Estimates, from a fitted model

Table. ML-estimated Debye characteristic temperature [K].
YRhMn4Ge2 | 350
YGeCu | 350
NbFePt2 | 330
Zr0.174Ir0.406Rh0.36S2 | 370
MnNi2Zn | 330
LaRh2C2 | 350
Li2AlH2 | 600
Gd2ReC2 | 300
GaSiS3 | 270
CaBi2Pt2 | 140
AuPd2Ge | 190
RuSb2Y6 | 250
CaCu2As1.6Sb0.4 | 240
SrAl0.4Ga0.6Si | 320
CrLiIn | 280
SnSe1.9S0.1 | 180
Sc6ZnSb15 | 250
LaCo4P12 | 610
LuTe2Pd4 | 180
GdZnNi2Sb2 | 270
BrCPd3 | 190
Sm4AlSbS9 (space group P43212) | 280
MgAsAu2 | 160
YbTaNi4 | 320